Neural-network predictions for known or invented materials

Formula & Space group & Method & Colour parameter L* \\
\hline
tetragonal AlGa14Dy & #123 & ML-r²SCAN & 95 \\